ML estimates (not calculations)

| Formula | Space group | Functional | ε2 at 5 eV excluding the intraband (Drude) term |
|---|---|---|---|
| CaLaIr4Li4 | Pmc21 | ML-r²SCAN | 6.31 |
| SrLaIrGa | P3m1 | ML-r2SCAN+rVV10 | 4.67 |